Compound; Space group; Case; Functional; Remark; Result
Ca2Si(001) [Pnma]/GeTe(100) [Fm-3m] junction; -; -; ML-r2SCAN+rVV10 with HSE06 band edges; -; valence offset (film less substrate) -0.09 eV
SrLu2O4 (strontium lutetium oxide); Pnma; nitrogen replacing oxygen (NO), growth conditions giving the lowest defect formation energy; ML-r2SCAN with HSE06 band edges; further charges may be stable; formation energy with Fermi level in mid gap 1.37 eV
Fm-3m SrF2(110) on Pnma LaScO3(100); -; -; ML-r2SCAN+rVV10 with HSE06 band edges; -; valence offset (film less substrate) -3.28 eV
MgTe; P6422; (11-20) surface; ML-DFT-r2SCAN; -; ionization potential 5.67 eV
MgNiF4; Cmc21; -; ML-r2SCAN+U; -; shear modulus 42.6 GPa
BaMoO4; I41/a; F on O's site; ML-DFT-HSE06; further charges may be stable; transition level above valence band (+1/0) 3.98 eV
Sc2S3 (discandium trisulfide); P-1; fluorine replacing sulfur (FS); ML-DFT-HSE06; further charges may be stable; transition level above valence band (+1/0) 2.23 eV
Ga24ZrSi5O48; P2/m; (101) surface; ML-DFT-r2SCAN; -; ionization potential 8.03 eV
CsK2TaTe4; I-42m; (101) surface plane; ML-DFT-r2SCAN; -; ionization potential 4.24 eV
ZnBeSiO4; R3; -; ML-DFT-r2SCAN; -; hole mass 4.8 m_e
CaTe (calcium monotelluride); P42/mnm; -; ML-DFT-HSE06; -; electronic permittivity 4.63
Ag2Ga13; P-1; neutral silver vacancy (VAg), Ag-rich limit; ML-DFT-r2SCAN; -; defect formation energy 0.22 eV
MgSi2O5; Cmce; -; ML-DFT-r2SCAN; -; electronic permittivity by r2SCAN 2.68
Ag; P63/mmc; dilute La solute; ML-DFT-r2SCAN; -; heat of solution from its element -0.05 eV
CaSe(100) [Fm-3m] with a Bi(01-12) [R-3m] overlayer; -; -; ML-r2SCAN+rVV10 with HSE06 band edges; this method failed a lab check; electron barrier 1.56 eV
Si6H12MgO14P2; P-1; -; ML-r2SCAN+rVV10; -; mean electron mass 2.05 electron masses
CuSnI3; R-3; interstitial H; an ML model of the study of a defect (r2SCAN+rVV10, against HSE06's band edges, with one trapped carrier's self-interaction removed); further charges may be stable; defect's formation energy in mid-gap, under the growth that favours it 1.29 eV
Sr3LaWN5; P21; -; ML-DFT-r2SCAN; -; bulk modulus 73 GPa
LiMgFeCr2TaO8; C2/m; (001) surface plane; ML-RPBE; -; adsorption energy of H by RPBE -0.22 eV
amorphous SiO2/HfO2 gate stack with 50% Na–50% V oxide dipole layer; -; -; ML-DFT-r2SCAN; "a learned potential made the glass; this method failed a lab check; the HfO2 is largely crystalline"; threshold shift -1.096 V
K2LiAlF6; Pmm2; -; ML-r2SCAN+rVV10; without LO-TO splitting; top optical phonon 647 cm⁻¹
Zn2PtO4; Imma; temperature: 300; ML-DFT-r2SCAN; -; mean lattice thermal conductivity with one isotope of each element at 300 K by the Boltzmann equation in r2SCAN 19.9 W/(m K)
Ge(SeO3)2; Pa-3; -; ML-DFT-r2SCAN; -; electronic permittivity by r2SCAN 3.39
crystalline Tc3Mo/ZrO2 interface, with 7 interfacial O atoms per nm²; -; -; ML-DFT-r2SCAN; a learned potential made the glass; unrelaxed work of separation 2.48 J/m²